Machine-learning estimates, not calculations

Ga(010) on LiGaO2(010) (β-NaFeO2 structure) by ML-estimated r²SCAN+rVV10 (remark: this method failed a lab check: a work of adhesion's change between two substrates) => W_sep 1.25 J/m2
P213 CoSi(110) on Fm-3m AcH2(110) by ML-estimated r²SCAN+rVV10 => W_sep 1.98 J/m2
P-6m2 MoP(0001) on Pm-3m LaB6(111) by ML-estimated r²SCAN+rVV10 => W_sep 3.6 J/m2
LaSeF(10-12) on top of BaF2(111) by ML-estimated r²SCAN+rVV10 => W_sep 0.78 J/m2